crystal & space group & method & bare conduction-electron plasma energy E_p [eV] \\
\hline
WV3La2 & R-3m, rhombohedral & ML-r2SCAN & 3.10 \\
MoNb2HfS2 & P4mm, tetragonal & ML-r2SCAN & 3.75 \\
Ga4Pt2Y3 & C2/m, monoclinic & ML-r2SCAN & 3.19 \\
Al6Au12Zn & R-3, rhombohedral & ML-r2SCAN & 5.59 \\
CuBa2Te2F2 & P-4m2, tetragonal & ML-r2SCAN & 2.25 \\
WHf2RuTa3 & Fd-3m, cubic & ML-r2SCAN & 3.67 \\
PdLa3P5 & P-62m, hexagonal & ML-r2SCAN & 2.36 \\
BaMg5Cu2 & Immm & ML-r2SCAN & 5.17 \\
Co3Sn3Pd14Pt2Rh2 & P-4m2 & ML-r2SCAN & 3.75 \\
Al6GeP2Rh8 & Immm & ML-r2SCAN & 4.04 \\
Bi2Mg3Sb & Cmcm, orthorhombic & ML-r²SCAN+rVV10 & 5.39 \\
CrGe & P63/mmc & ML-r2SCAN & 3.26 \\
WLaSeS6 & P4/nmm, tetragonal & ML-r²SCAN+rVV10 & 2.11 \\
Ba2NiIn & Amm2 & ML-r2SCAN & 2.69 \\
Al8La3Sr & P3m1, trigonal & ML-r2SCAN & 3.25 \\
Rh3Zn5 & Cmmm & ML-r2SCAN & 4.49 \\